Estimates, from a fitted model

ML-estimated coefficient of thermal conductivity [W/(m K)]
PrRu2P2 is 11.7
Cu3NbNi2.98O1.02 is 25.8
Ca4SmLa3O10 (Cm) is 1.34
LiIn5Se8 is 2.07
Cd2Sn is 37.8
C2H6Ba (No. 14) is 2.76
Yb2TeO6 is 4.81
NaTeAs is 0.92
Sc3SiCsS7 is 1.39
CoScSe is 6.0
BaAl2SnS6 is 0.89
NaBiSb6Te2Se9 is 0.61
CeSSbSe2 is 0.61
LiY0.79Lu0.21F4 is 4.48
Na2Ca3Mg2InAs5 is 1.83
Sr2NiCuSeO3 is 2.26